Surrogate-model predictions

According to surrogate r2SCAN+rVV10, P213 PdGa(100) on Pnma BaCl2(100) (remark: this method failed a lab check: work of separation) has a work of separation of 0.53 J/m². At the surrogate r2SCAN+rVV10 level, wurtzite-type BeO(11−20) covered by Bi(0001) (remark: this method failed a lab check: a work of adhesion's change between two substrates) shows a work of separation of 0.29 J/m². According to surrogate r2SCAN+rVV10, a rock-salt NiO(100)/rhombohedral CuGaO2(01-12) junction has a work of separation of 1.85 J/m². At the surrogate r2SCAN+rVV10 level, SnO2-terminated cubic perovskite-type BaSnO3(001) covered by Ag(111) (remark: this method failed a lab check: a work of adhesion's change between two substrates) shows a work of separation of 1.2 J/m². At the surrogate r2SCAN+rVV10 level, Sr(111) on WB(110) (α-MoB structure) (remark: this method has passed no lab check, and failed one on pairs that react) shows a work of separation of 2.1 J/m². According to surrogate r2SCAN+rVV10, a tetragonal WSi2(101)/chalcopyrite AgGaTe2(110) junction (remark: this method failed a lab check: work of separation) has a work of separation of 1.22 J/m². At the surrogate r2SCAN+rVV10 level, a hexagonal NbSe2(0001)/body-centered cubic Mo(111) junction shows a work of separation of 2.36 J/m². At the surrogate r2SCAN+rVV10 level, I-43d Cu15Si4(100) on P42/mnm ZnF2(100) (remark: this method failed a lab check: work of separation) shows a work of separation of 0.77 J/m².